# ML estimates for known or invented materials (not first-principles results)

compound	space group	system	theory	result
Sr$_{3}$Rh$_{4}$Si$_{4}$	#71	(114) surface	ML-r2SCAN	r²SCAN ΔE$_{ads}$(H) -0.74 eV
Ti2GeN	P63/mmc	(10-10) surface	ML-RPBE	RPBE E$_{ad}$(OH) -1.03 eV
Ti$_{3}$VGa$_{4}$	#44	(100) surface	ML-RPBE	ΔE_H (RPBE) -0.64 eV
LaCo$_{6}$Ge$_{6}$	#191	(11$\bar{2}$2) surface	ML-r2SCAN	r²SCAN ΔE$_{ads}$(O) -0.86 eV
La2Ni2In	P-6m2	(10-12) surface	ML-r2SCAN	ΔE$_{ads}$(NH$_{3}$) at the r²SCAN level -0.77 eV
BFe$_{4}$S$_{8}$	#109	(103) surface	an ML model of the study of adsorption in HSE06+D4 (starting from r2SCAN's structures)	H* adsorption energy ΔE$_{ads}$ (hybrid DFT, HSE06+D4) -0.54 eV
Gd2CoO6	P212121	(120) surface	ML-RPBE	RPBE E$_{ad}$(OH) 0.80 eV
Au2ZrSe3	C2/m	(20-1) surface	ML-r2SCAN	r²SCAN ΔE$_{ads}$(S) 0.36 eV